Surrogate-model predictions for possibly hypothetical materials.

We ran ML-HSE06 hybrid DFT on Bi1 Ca2 Mn1 O6 (Cmc2_1) and found that its maximum local magnetic moment is 1.60 μB.
When lanthanum oxide nitrate (Pcca) (at 300 K) is calculated with ML-r2SCAN+rVV10, the anharmonic phonon line width in % of frequency (heat-capacity-weighted average) is 4.98.
We ran ML-r2SCAN+rVV10 with HSE06 band edges on a PbSe(100) (Fm-3m)/CoCr2O4(100) (Fd-3m) heterostructure and found that its conduction-band offset (PbSe minus CoCr2O4) is -1.88 eV.
When Ca1 Ga2 O8 Si2 (P-1) is calculated with ML-r2SCAN shifted to the HSE06 gap, the direct optical absorption onset E_onset at 10 μm⁻¹ is 7.21 eV.